# A fitted model's guesses for possibly hypothetical materials

Calculations on intermetallic Ho5Ir3 (space group P6_3/mcm) with ML-r2SCAN yield a bulk modulus of 94 GPa.
With ML-r2SCAN+rVV10, we obtain for glassy Ag–As–Se (14 at.% Ag, 38 at.% As and 48 at.% Se) (remark: a learned potential made the glass) a Young's modulus of 24.4 GPa.